Estimates for ideal, clean interfaces

Q: What does ML-predicted r2SCAN+rVV10 give for the Ti3O (0001) (P-31c)/BaNbO3 (111) (Pm-3m) interface?
A: The work per unit area to separate the interface into two free surfaces is 2.88 J/m^2.

Task: estimate the ML-predicted r2SCAN+rVV10 result for Fm-3m NaBr(100) on Pnma BaCu2S2(100).
Answer: work per unit area to separate the interface into two free surfaces 0.58 J/m^2

Task: estimate the ML-predicted r2SCAN+rVV10 result for the YZn (111) (Pm-3m)/InAs (100) (F-43m) interface (remark: this method failed a lab check: work of separation).
Answer: work per unit area to separate the interface into two free surfaces 2.74 J/m^2

Task: estimate the ML-predicted r2SCAN+rVV10 result for Zr(0001) on N-ended Ti3AlN(111) (antiperovskite structure) (remark: this method has passed no lab check, and failed one on pairs that react).
Answer: reversible work per unit area to separate the interface into two free surfaces 4.08 J/m^2

Task: estimate the ML-predicted r2SCAN+rVV10 result for the ScSi (001) (Cmcm)/HoRh (110) (Pm-3m) interface.
Answer: work per unit area to separate the interface into two free surfaces 2.56 J/m^2

Task: estimate the ML-predicted r2SCAN+rVV10 result for the Cu2ZnSiTe4 (001) (I-42m)/CuRhO2 (01-12) (R-3m) interface.
Answer: work per unit area to separate the interface into two free surfaces 0.87 J/m^2

Task: estimate the ML-predicted r2SCAN+rVV10 result for the TmIn3 (100) (Pm-3m)/PaAs2 (001) (P4/nmm) interface.
Answer: work per unit area to separate the interface into two free surfaces 1.46 J/m^2

Q: What does ML-predicted r2SCAN+rVV10 give for Mo (110) deposited on IrO2 (110) (remark: this method has passed no lab check, and failed one on pairs that react)?
A: The reversible work per unit area to separate the interface into two free surfaces is 3.98 J/m^2.